These calculated values have been blurred a little, so none is exact

approximate r2SCAN run on Si2N2O, -1 state of diffusing F interstitials, orthorhombic finished: rate-limiting migration barrier (along [0 0 1]) = 0.98 eV
approximate r2SCAN run on CdTe (space group F-43m), -2 state of Cd-site Mg with an adjacent Cd vacancy, zinc-blende finished: long-range migration barrier (in all three dimensions) = 1.12 eV
approximate HSE06 run on ZrSiO4 (space group I41/amd), Mn migration by the interstitial mechanism, zircon-type, charge 0, unpaired electrons: 3 finished: migration barrier (along [0 0 1]) = 0.31 eV
approximate r2SCAN run on zinc-blende BAs, +2 state of Be(i) finished: hopping barrier for long-range diffusion (in all three dimensions) = 0.95 eV
approximate HSE06 run on rock-salt MgO, Sn(i) [+2] finished: diffusion barrier (in all three dimensions) = 1.42 eV
approximate r2SCAN run on TaC (space group Fm-3m), vacancy-mediated Co diffusion, rock-salt, on Ta's site, paired with a vacancy of Ta (remark: The search reached its limit of time before it had tried every likely hop, so a lower path is likelier than usual; The lowest form has the vacancy as far from the guest as the definition allows, so they may repel, and be kept together only by the definition) finished: energy barrier for diffusion (excluding formation) (in all three dimensions) = 4.59 eV
approximate r2SCAN run on GeO2, N atom at an interstitial site [+3], α-quartz finished: hopping barrier for long-range diffusion (along [0 0 1]) = 1.17 eV
approximate r2SCAN run on AlAs (space group F-43m), Te on As moving with a neighbouring V_As, q = 0, zinc-blende finished: migration barrier (in all three dimensions) = 2.33 eV
approximate r2SCAN run on Al2O3 (space group R-3c), In migration by the interstitial mechanism, corundum, charge +1 finished: activation energy for migration (along [0 0 1]) = 1.81 eV
approximate HSE06 run on SiO2 (space group P3221), interstitial As diffusion, α-quartz, charge +1, unpaired electrons: 2 (remark: The lowest form's or the saddle's largest moves, in the smaller cell and then in HSE06, add up to over 0.8 Å, so HSE06's value is less sure) finished: migration enthalpy (along [0 0 1]) = 0.42 eV
approximate HSE06 run on BN (space group F-43m), Pd(i) in charge state +2, zinc-blende, unpaired electrons: 2 (remark: If the spin changes on the way, to 0 unpaired electrons, the barrier in r2SCAN could be as low as 2.29 eV; In HSE06 the form with 0 unpaired electrons is 0.10 eV lower, and its own barrier is 2.36 eV) finished: migration barrier (in all three dimensions) = 2.04 eV
approximate r2SCAN run on 4H-SiC, Sn_Si with a neighbouring V_Si with charge -2, unpaired electrons: 2 finished: energy barrier for diffusion (excluding formation) (within the (0 0 1) plane) = 3.43 eV
approximate r2SCAN run on ZnS (space group F-43m), interstitial As atoms [-1], zinc-blende finished: migration barrier (in all three dimensions) = 0.35 eV
approximate r2SCAN run on Y3Al5O12 (space group Ia-3d), Zn(i) in the +2 charge state, garnet finished: migration barrier (in all three dimensions) = 1.06 eV
approximate HSE06 run on ZnSe (space group F-43m), Mn_int, q = +2, zinc-blende, unpaired electrons: 5 finished: migration barrier (in all three dimensions) = 1.14 eV
approximate r2SCAN run on fcc Au, Ni_Au + V_Au complex (remark: 2 of the search's elastic bands or relaxations gave no result, which could hide a lower path) finished: energy barrier for diffusion (excluding formation) (in all three dimensions) = 0.76 eV
approximate r2SCAN run on La2O3, mobile interstitial Co in the 0 charge state, hexagonal, unpaired electrons: 1 finished: migration energy (within the (0 0 1) plane) = 0.49 eV
approximate r2SCAN run on silicon, 0 state of vacancy-mediated Se_Si (V_Si partner), unpaired electrons: 2 (remark: If the spin changes on the way, to 0 unpaired electrons, the barrier in r2SCAN could be as low as 2.00 eV; If the spin changes on the way, to 0 unpaired electrons, the barrier in HSE06 could be as low as 2.01 eV) finished: energy barrier for diffusion (excluding formation) (in all three dimensions) = 2.51 eV
approximate r2SCAN run on InGaZnO4, Al interstitial with charge +3, ordered crystalline (remark: r2SCAN's barrier changed by +0.46 eV from the smaller supercell to the larger, so it may not be converged in the cell's size; In r2SCAN a form with the displaced host atom further from the guest, or the host further rearranged, lies up to 0.2 eV below the lowest compact form) finished: energy barrier for diffusion (excluding formation) (along [0 1 0]) = 1.77 eV
approximate HSE06 run on In2O3, interstitial Co atoms with charge +2, bixbyite, unpaired electrons: 3 finished: long-range migration barrier (in all three dimensions) = 0.62 eV
approximate r2SCAN run on HfO2, F on the O site paired with a O vacancy in charge state +3, monoclinic (remark: The guest and the vacancy have formal charges of one sign, so they may repel, and be kept together only by the definition) finished: energy barrier for diffusion (excluding formation) (within the (1 0 0) plane) = 1.15 eV
approximate HSE06 run on ZnO (space group P63mc), interstitial La atom in charge state +3, wurtzite (remark: In r2SCAN a form with the displaced host atom further from the guest, or the host further rearranged, lies up to 0.5 eV below the lowest compact form) finished: kinetic barrier to long-range diffusion (in all three dimensions) = 1.67 eV
approximate DFT (r2SCAN) run on ZnTe (space group F-43m), vanadium migration by the interstitial mechanism, zinc-blende, charge +2, unpaired electrons: 3 (remark: The search reached its limit of time before it had tried every likely hop, so a lower path is likelier than usual) finished: migration barrier for 3D diffusion = 1.15 eV
approximate r2SCAN run on MoS2, +1 state of Cl_S with a neighbouring V_S, bulk 2H (remark: In r2SCAN, at the highest saddle, a mostly empty level lies below the host's valence edge, so the defect may not quite hold this charge there) finished: activation energy for migration (within the (0 0 1) plane) = 2.71 eV